According to ML-r²SCAN+U shifted to the HSE06 gap, orthorhombic Fr2Rb4Mn7Cu2F28 (Fmmm) has a direct-transition absorption onset at α = 10 × 10⁴ cm⁻¹ of 2.09 eV.
At the ML-r²SCAN+U shifted to the HSE06 gap level, triclinic Li2CoIn(P2O7)2 (P1) shows a direct-transition absorption onset at α = 10 × 10⁴ cm⁻¹ of 3.41 eV.
According to ML-r²SCAN+rVV10 shifted to the HSE06 gap, hexagonal BaCdCl4 (P63mc) has a direct-transition absorption onset at α = 10 × 10⁴ cm⁻¹ of 6.14 eV.
According to ML-r²SCAN+rVV10 shifted to the HSE06 gap, K3AgI2 (Immm) has a direct-transition absorption onset at α = 10 × 10⁴ cm⁻¹ of 3.04 eV.
At the ML-r²SCAN shifted to the HSE06 gap level, monoclinic Ag4GeS4 (P21/c) shows a direct-transition absorption onset at α = 10 × 10⁴ cm⁻¹ of 2.90 eV.
At the ML-r²SCAN+rVV10 shifted to the HSE06 gap level, rhombohedral ordered Hg0.5Cd0.5Br (R-3m) shows a direct-transition absorption onset at α = 10 × 10⁴ cm⁻¹ of 3.57 eV.
At the ML-r²SCAN+U shifted to the HSE06 gap level, monoclinic Mg3MnF8 (P21) shows a direct-transition absorption onset at α = 10 × 10⁴ cm⁻¹ of 9.55 eV.
At the ML-r²SCAN+rVV10 shifted to the HSE06 gap level, monoclinic Y(O2)F2 (C2/m) shows a direct-transition absorption onset at α = 10 × 10⁴ cm⁻¹ of 4.06 eV.
According to ML-r²SCAN shifted to the HSE06 gap, rhombohedral RbTl2Al3F12 (R-3m) has a direct-transition absorption onset at α = 10 × 10⁴ cm⁻¹ of 6.93 eV.
According to ML-r²SCAN shifted to the HSE06 gap, orthorhombic Rb3PdIn3O8 (Cmc21) has a direct-transition absorption onset at α = 10 × 10⁴ cm⁻¹ of 3.73 eV.
At the ML-r²SCAN+rVV10 shifted to the HSE06 gap level, monoclinic BiBaO2Br (P21/m) shows a direct-transition absorption onset at α = 10 × 10⁴ cm⁻¹ of 5.13 eV.
At the ML-r²SCAN shifted to the HSE06 gap level, K2O (Pn-3m) shows a direct-transition absorption onset at α = 10 × 10⁴ cm⁻¹ of 4.04 eV.
According to ML-r²SCAN+rVV10 shifted to the HSE06 gap, RbTlNp2Cl8 (P2/m) has a direct-transition absorption onset at α = 10 × 10⁴ cm⁻¹ of 5.20 eV.
According to ML-r²SCAN shifted to the HSE06 gap, rhombohedral NaSn3OsF3 (R3m) has a direct-transition absorption onset at α = 10 × 10⁴ cm⁻¹ of 2.47 eV.
According to ML-r²SCAN shifted to the HSE06 gap, BaSrCr2O8 (R-3) has a direct-transition absorption onset at α = 10 × 10⁴ cm⁻¹ of 4.59 eV.
At the ML-r²SCAN shifted to the HSE06 gap level, monoclinic PbLuF5 (C2/c) shows a direct-transition absorption onset at α = 10 × 10⁴ cm⁻¹ of 7.05 eV.